A fitted model's guesses for possibly hypothetical materials (not first-principles results).

With ML-HSE, we obtain for PbTiO3 (lead titanate) (R3m, no. 160) an estimated VBM–CBM gap of 3.43 eV.